formula	space group	method	estimated band gap [eV]
K4Tl3ScO8	R-3m, rhombohedral	ML-HSE06	2.32
Ti2ON2	Ibca, orthorhombic	ML-DD-RSH-CAM with spin-orbit coupling	1.77
BiTe19Ir3PdPt6	P4/mmm, tetragonal	ML-HSE06	0.00
Ag2ZnSiTe4	Pc, monoclinic	ML-HSE06+D3	1.72
BaCa2MgTe4	Cmcm, orthorhombic	ML-G0W0 with spin-orbit coupling	2.70
CsK2Cu3As2	R-3m, rhombohedral	ML-HSE06	1.85
Ba7SnNb16O48	Fmm2, orthorhombic	ML-HSE06	2.96
CaAgTiNbO6	R3, rhombohedral	ML-HSE06	3.60
Cs8AlGaCu2Te8	I222	ML-GW (G0W0 from HSE06)	2.89
LaZr2RhIrCuSn2	P3m1	ML-HSE06	0.06
NaYTe2	R-3m	ML-HSE06	1.82
C10H9BrClNO2	P2_1, monoclinic	ML-HSE06	4.29
SrTl3V2Cu6O14	Pmmm, orthorhombic	ML-HSE06	0.38
ZnTi2Te4	Fd-3m	ML-HSE06	0.45
Ca2CuBi	P4/mmm, tetragonal	ML-HSE06	0.00
K2Ba24Sr11Ca2O38	C2, monoclinic	ML-DD-r2SCANH with spin-orbit coupling	4.88